{"formula": "monoclinic intermetallic IrMg9Ag3", "sg": "C2/m, No. 12", "xc": "ML-r²SCAN", "ρ0λ product [×10⁻¹⁶ Ω m²]": 15.2}
{"formula": "monoclinic strontium copper phosphide (Sr2CuP2)", "sg": "C2/m, No. 12", "xc": "ML-r²SCAN", "ρ0λ product [×10⁻¹⁶ Ω m²]": 563}
{"formula": "rhombohedral intermetallic NiPtBi3", "sg": "R-3m, No. 166", "xc": "ML-r2SCAN+rVV10", "ρ0λ product [×10⁻¹⁶ Ω m²]": 14.2}
{"formula": "tetragonal Sc2YSiSe", "sg": "P4/mmm, No. 123", "xc": "ML-r²SCAN", "ρ0λ product [×10⁻¹⁶ Ω m²]": 19.5}
{"formula": "InGa4Fe8BiB8", "sg": "C2/m", "xc": "ML-r²SCAN", "ρ0λ product [×10⁻¹⁶ Ω m²]": 35.6}
{"formula": "hexagonal iron rhodium cerium silicide (Fe4Rh2CeSi)", "sg": "P-6m2, No. 187", "xc": "ML-r²SCAN", "ρ0λ product [×10⁻¹⁶ Ω m²]": 20.4}
{"formula": "CaAu6Bi2", "sg": "P-3m1", "xc": "ML-r²SCAN", "ρ0λ product [×10⁻¹⁶ Ω m²]": 19.6}
{"formula": "tetragonal intermetallic MgAg4Ga", "sg": "P4/mmm, No. 123", "xc": "ML-r²SCAN", "ρ0λ product [×10⁻¹⁶ Ω m²]": 10.8}
{"formula": "monoclinic Sc5AsCl8", "sg": "C2/m, No. 12", "xc": "ML-r²SCAN", "ρ0λ product [×10⁻¹⁶ Ω m²]": 46.7}
{"formula": "tetragonal Sr2S3InGe4", "sg": "P-4m2, No. 115", "xc": "ML-r²SCAN", "ρ0λ product [×10⁻¹⁶ Ω m²]": 31.5}
{"formula": "hexagonal Sb5Rh", "sg": "P-62m, No. 189", "xc": "ML-r²SCAN", "ρ0λ product [×10⁻¹⁶ Ω m²]": 22.9}
{"formula": "tetragonal intermetallic YNi15Sn4", "sg": "P4/mmm, No. 123", "xc": "ML-r²SCAN", "ρ0λ product [×10⁻¹⁶ Ω m²]": 28.8}
{"formula": "trigonal Fe5Ga2V4Sc2Si6", "sg": "P3, No. 143", "xc": "ML-r²SCAN", "ρ0λ product [×10⁻¹⁶ Ω m²]": 58.2}
{"formula": "CuSnAs", "sg": "P21/c", "xc": "ML-r²SCAN", "ρ0λ product [×10⁻¹⁶ Ω m²]": 45.1}
{"formula": "monoclinic intermetallic Gd3CoIr", "sg": "C2/m, No. 12", "xc": "ML-r²SCAN", "ρ0λ product [×10⁻¹⁶ Ω m²]": 26.6}
{"formula": "Y6Si2Te3S", "sg": "C2/m", "xc": "ML-r2SCAN+rVV10", "ρ0λ product [×10⁻¹⁶ Ω m²]": 26.3}
{"formula": "monoclinic intermetallic LaGaAl", "sg": "C2/m, No. 12", "xc": "ML-r²SCAN", "ρ0λ product [×10⁻¹⁶ Ω m²]": 26.4}
{"formula": "orthorhombic intermetallic Sc3Sr9Al2", "sg": "Immm, No. 71", "xc": "ML-r²SCAN", "ρ0λ product [×10⁻¹⁶ Ω m²]": 60.5}
{"formula": "BaNb3Te3", "sg": "P21/m", "xc": "ML-r2SCAN+rVV10", "ρ0λ product [×10⁻¹⁶ Ω m²]": 49.1}
{"formula": "Hf3ZnSbPt3Au", "sg": "R3m", "xc": "ML-r²SCAN", "ρ0λ product [×10⁻¹⁶ Ω m²]": 32.5}
{"formula": "triclinic intermetallic Ni4RhRu7", "sg": "P-1, No. 2", "xc": "ML-r²SCAN", "ρ0λ product [×10⁻¹⁶ Ω m²]": 10.2}
{"formula": "Th2Pd6Ge", "sg": "Fm-3m", "xc": "ML-r²SCAN", "ρ0λ product [×10⁻¹⁶ Ω m²]": 18.2}
{"formula": "orthorhombic zirconium palladium zinc silicide (Zr3Pd2Zn2Si4)", "sg": "Immm, No. 71", "xc": "ML-r²SCAN", "ρ0λ product [×10⁻¹⁶ Ω m²]": 24.9}
{"formula": "cubic intermetallic V6AuGa", "sg": "Pm-3, No. 200", "xc": "ML-r²SCAN", "ρ0λ product [×10⁻¹⁶ Ω m²]": 20.6}